Estimates from a network trained on simulations for known or invented materials:

[ML-DFT (r2SCAN)] KAu4Ga6 (I4/mmm): E_form = -0.23 eV per atom